These calculated values have been blurred a little, so none is exact.

Method: approximate HSE06 hybrid DFT; property: binding energy (positive if they attract) (between neutral defects); structure: a titanium–barium defect pair (Ti_Hf–Ba_Hf) in monoclinic HfO2 (remark: the host may rearrange around Ba_Hf–Ti_Hf(0); the host may rearrange around Ba_Hf(0)); value: about 1.63 eV.
At the approximate r2SCAN+rVV10 with HSE06 band edges level, the valence offset (film less substrate) for P63/m Ba4Ta2O9(10-12) on I41/amd ZrSiO4(100) is about 1.88 eV.
With approximate r2SCAN (Ansatz, unrelaxed, k points: 2, spin orbit: False), the segregation energy from the bulk for Sb in a void on the film side of the a-Ti0.50Si0.50/Si interface (sample 23, site 1, coordinated by 4 Ti and 5 Si) is about -0.2 eV.
For a strontium–nitrogen defect pair (Sr_Hf–N_O) in HfZrO4 (No. 7, ordered alloy), the metastable transition level above valence band (+5/+4) at the approximate r2SCAN meta-GGA level of theory is about -0.40 eV.
Checked the approximate r2SCAN+rVV10 with HSE06 band edges hole barrier from the lower sheet into the upper for a vertical MoSeS/MoxW1−xS2 (x = 0.75) heterostructure of monolayers (remark: this method failed a lab check: barrier for holes) and got 0.5 eV.
For a system consisting of a vertical WSSe/PbI2 heterostructure of monolayers, the approximate r2SCAN+rVV10 with HSE06 band edges electron barrier from the lower sheet into the upper is about 1.4 eV.
Q: What is the approximate HSE06 hybrid DFT binding energy (positive if they attract) (between neutral defects) for Ba on Hf's site next to La on Hf's site in monoclinic HfO2 (P21/c) (remark: the host may rearrange around Ba_Hf–La_Hf(0); the host may rearrange around Ba_Hf(0))? A: 0.11 eV.
